# Machine-learning estimates for real and hypothetical materials (not first-principles results)

With ML-r²SCAN+rVV10 with HSE06 band edges, we obtain for a rhombohedral NiS(11-20)/cubic CaTe(100) stack (remark: this method failed a lab check) an electron Schottky barrier of 1.73 eV.
With ML-r²SCAN with HSE06 band edges, we obtain for the VZn3/ZnO(000-1) contact (remark: this method failed a lab check) an electron Schottky barrier of 0.17 eV.
With ML-HSE06, we obtain for Cu3V2S8 (Pbam) an estimated energy band gap of 0.05 eV.
Calculations on a H interstitial in TiO2 (I41/amd) (at the chemical potential limit most favorable to the defect) with ML-r²SCAN with HSE06 band edges (remark: further charges may be stable) yield a defect formation energy with E_F halfway between the VBM and CBM of -0.46 eV.
With ML-HSE06 + SOC, we obtain for the junction between CdxMg1−xS (x = 0.4375) and In0.25Al0.5625Ga0.1875As, (001) orientation, at the in-plane lattice constant of In0.0625Al0.375Ga0.5625As (remark: this method failed a lab check) a conduction band offset ΔE_c (positive if lower in Cd0.4375Mg0.5625S) of 0.36 eV.
Calculations on MgNb on amorphous HfO2 with ML-r2SCAN (remark: a learned potential made the glass; this method failed a lab check) yield a WF_eff of 3.30 eV.
With ML-r2SCAN, we obtain for YAuOTe (C2/m) an ε_inf of 9.5.
Calculations on F-43m BAs(110) on P4mm BaTiO3(110), fit 2 with ML-r²SCAN+rVV10 with HSE06 band edges yield a valence band offset ΔE_v (positive if lower in BaTiO3) of 3.14 eV.